| Crystal | Symmetry | Case | Method | Remark | Result |
|---|---|---|---|---|---|
| cubic copper zirconium selenide (CuZr2Se4) | Fd-3m, no. 227 | - | ML-HSE | - | predicted band gap 0.00 eV |
| CaYMg2 | P4/mmm | - | ML-r²SCAN | - | formation energy -0.08 eV per atom |
| InAs1−xPx (x = 0.4375)/Al0.625Ga0.375As0.5Sb0.5 heterojunction grown on InP(001) | - | - | ML-HSE06 + SOC | this method failed a lab check | hole barrier from the first layer into the second -0.22 eV |
| LaScPt | P4/nmm | (101) surface | ML-r²SCAN | - | surface energy 1.08 J/m² |
| monoclinic RhKP2O7 | P21/c, no. 14 | - | ML-r2SCAN+rVV10 | - | electron effective mass 3.1 electron masses |
| tetragonal lutetium vanadate | I41/a, no. 88 | lutetium self-interstitial (Lu_i), at the chemical potential limit most favorable to the defect | ML-r2SCAN with HSE06 band edges | further charges may be stable | formation energy with Fermi level in mid gap 2.73 eV |
| tetragonal barium yttrium aluminum oxide (Ba2YAl3O8) | P4/mmm, no. 123 | Ba–Y exchange defect, charge: 0 | ML-r2SCAN+U | - | energy to exchange two nearby atoms 1.76 eV |
| Sc8SnS4 | I4/m | (001) surface | ML-r2SCAN+rVV10 | - | surface energy 1.09 J/m² |
| amorphous Si$_{0.94}$Al$_{0.06}$O$_{1.64}$N$_{0.22}$ | - | - | ML-r²SCAN | a learned potential made the glass | predicted gap with tail states 4.29 eV |
| monolayer BiOI on Sn(101) | - | - | ML-r2SCAN+rVV10 | - | unrelaxed work of separation 0.27 J/m² |
| trigonal Hf2SnN4 | P-3m1, no. 164 | Sn–N exchange defect, charge: 0 | ML-r²SCAN | - | energy to exchange two nearby atoms 7.96 eV |
| rhombohedral hafnium phosphide (Hf6P) | R-3, no. 148 | (2-1-13) slab | ML-r²SCAN | - | surface energy 2.00 J/m² |